Q: What does ML-r2SCAN with HSE06 band edges give for Tl$_{\mathrm{Cd}}$ in Cu$_2$CdGeSe$_2$Te$_2$ [C2/c] (at the chemical potential limit most favorable to the defect) (remark: further charges may be stable)?
A: The energy of defect formation with the Fermi level at the gap centre is 0.8 eV.

Task: estimate the ML-r2SCAN+rVV10 result for amorphous 87.6HfO$_2$·12.4Ta$_2$O$_5$ (remark: a learned potential made the glass).
Answer: Young's modulus of elasticity 140 GPa

Q: What does ML-r2SCAN+rVV10 give for bilayer ScAgP$_2$S$_6$ (remark: this method failed a lab check)?
A: The work of adhesion (W$_{ad}$) is 0.24 J m⁻².

Q: What does ML-r2SCAN meta-GGA give for the (312) surface of Ta3VW4 [P4/mmm]?
A: The surface energy per unit area is 3.4 J m⁻².

Q: What does ML-r2SCAN meta-GGA give for amorphous Si30Ni27P25Cu18 (remark: a learned potential made the glass; the modulus is about 15% above a fully relaxed glass's)?
A: The Young's modulus of elasticity is 107 GPa.

Q: What does ML-r2SCAN meta-GGA give for neutral V$_{\mathrm{O}}$ in ScAsO$_4$ [P2/c] (O-rich growth conditions)?
A: The ΔE$_f$ is 3.0 eV.

Q: What does ML-r2SCAN+rVV10 with HSE06 band edges give for the Ta$_3$N$_5$(110) (pseudobrookite type)–Al(001) interface?
A: The Φ$_{Bn}$ is 0.2 eV.

Task: estimate the ML-r2SCAN+rVV10 result for the (103) surface plane of Mn$_4$SnTe$_2$ [I4/mmm].
Answer: E$_{vac}$ − E$_{VBM}$ 4.7 eV